Values estimated by a neural network (not simulated directly):

GaAs/Si0.15625Ge0.8125Sn0.03125, pseudomorphic on GaAs(001); ML-HSE06 with spin–orbit coupling (remark: this method failed a lab check); conduction-band offset (Si0.15625Ge0.8125Sn0.03125 minus GaAs) 0.03 eV
ReSi on 4H-SiC(0001); ML-r2SCAN with HSE06 band edges (remark: this method failed a lab check); electron injection barrier 1.31 eV
Li3MoNaO5 [C2/c]; ML-r2SCAN+U (remark: without LO-TO splitting); highest Γ-point phonon frequency 834 cm^-1
lanthanum silicon strontium oxynitride glass (Si/(La+Si+Sr) = 0.35, Sr/(La+Si+Sr) = 0.08, N/(N+O) = 0.14); ML-r²SCAN (remark: a learned potential made the glass); formation energy per atom (ΔEf) -3.14 eV/atom
Cl4HIn5O6 [Cmc2_1], (100)-oriented surface, from the bulk band edges; ML-r²SCAN; ionization potential 7.73 eV
Au alloyed with Fe (T = 900 K); ML-r²SCAN; GB segregation free energy -0.10 eV
BaIn4K2S2Se12Y6 [P-1], In_{i} defect, under the most favorable growth conditions for the defect; ML-r2SCAN+rVV10 with HSE06 band edges (remark: further charges may be stable); ΔHf (EF = E_VBM + Eg/2) 1.14 eV
amorphous Sb53W47 oxide; ML-r2SCAN+rVV10 (remark: a learned potential made the glass); density 5.81 g/cm^3
Fr4TaNbS2I10 [P-1]; ML-r2SCAN+rVV10; hole effective mass mh* 1.54 m₀
boron-carbon-hydrogen glass (33 at.% B, 26 at.% C and 41 at.% H, 2.288 g/cc); ML-r2SCAN+rVV10 (remark: a learned potential made the glass); modulus of elasticity 299 GPa
Be5Pd2Rh4 [Cmmm], (101)-oriented surface; ML-r²SCAN; workfunction 4.74 eV
CoRh2Te2 [Ibam]; ML-r²SCAN; Drude plasma energy ħΩ_p 2.60 eV
Fm-3m Al(100) on P2_1/c ZrO2(11-1); ML-r2SCAN+rVV10 with HSE06 band edges (remark: this method failed a lab check); electron injection barrier 0.88 eV
GeS6SiTl4 [P1]; ML-r2SCAN and r2SCAN+rVV10; low-frequency dielectric constant 19.6
HgPSSc [P3m1]; ML-r²SCAN; estimated VBM–CBM gap 0.94 eV
Re2P deposited on CdZnTe2(001); ML-r²SCAN; interface energy per unit area 1.51 J/m2